Surrogate-model predictions

1. baddeleyite-type hafnium oxide, Ag substitutional on Hf next to the Be interstitial: estimated HSE06 pair binding energy (Ag_Hf′ + Be_i^{••} -> (Ag_Hf–Be_i)^{•}, positive if bound) 1.24 eV
2. aluminum nitride (AlN), vacancy on the Al sublattice next to the Na interstitial: ML-HSE06 pair binding energy (neutral defects, positive if bound) 5.89 eV
3. gallium nitride (GaN), antisite Ga on the N sublattice next to a Li substitutional on Ga: ML-predicted HSE06 pair binding energy (Ga_N^{•••} + Li_Ga′ -> (Ga_N–Li_Ga)^{••}, positive if bound) 5.4 eV
4. rutile germanium dioxide, vacancy on the Ge sublattice next to the vanadium interstitial: ML-predicted HSE06 pair binding energy (V_Ge′′′ + vanadium_i^{••} -> (V_Ge–vanadium_i)′, positive if bound) 6.07 eV
5. 4H-silicon carbide, Be substitutional on C next to a Sc substitutional on Si: estimated HSE06 pair binding energy (neutral defects, positive if bound) 1.71 eV
6. α-quartz silica, C substitutional on Si next to the vanadium interstitial: ML-HSE06 pair binding energy (C_Si^{×} + vanadium_i′ -> (C_Si–vanadium_i)′, positive if bound) 2.49 eV
7. h-BN (space group P63/mmc), Li on B's site next to P on N's site: ML-HSE06 pair binding energy (Fermi level at the conduction band minimum, positive if bound) 0.23 eV
8. alpha-Al2O3 (space group R-3c), Cl on O's site next to S on O's site: estimated HSE06 pair binding energy (Fermi level in the middle of the gap, positive if bound) 0.36 eV
9. diamond cubic Si (space group Fd-3m), Te on Si's site next to interstitial Na: ML-estimated HSE06 pair binding energy (Fermi level at the conduction band minimum, positive if bound) 0.41 eV
10. tetragonal strontium titanate, F substitutional on O next to the Ni interstitial: ML-HSE06 pair binding energy (F_O^{•} + Ni_i^{•} -> (F_O–Ni_i)^{••}, positive if bound) -0.11 eV
11. baddeleyite (zirconia), C substitutional on O next to a Sn substitutional on Zr: ML-HSE06 pair binding energy (C_O^{••••} + Sn_Zr^{×} -> (C_O–Sn_Zr)^{••••}, positive if bound) 1.09 eV
12. cubic Y2O3 (space group Ia-3), Be on Y's site next to Hf on Y's site: surrogate HSE06 pair binding energy (Be_Y′ + Hf_Y^{•} -> (Be_Y–Hf_Y)^{×}, positive if bound) 0.5 eV